Surrogate-model predictions

{"formula": "monoclinic In2Ge2O7 (010) on an antifluorite Na2Te (111) substrate", "xc": "ML-estimated r2SCAN+rVV10", "ideal work of separation (W_sep) [J m⁻²]": 1.25}
{"formula": "cubic PbTe (110) on a monoclinic TiS3 (10-1) substrate", "xc": "ML-estimated r2SCAN+rVV10", "ideal work of separation (W_sep) [J m⁻²]": 0.4}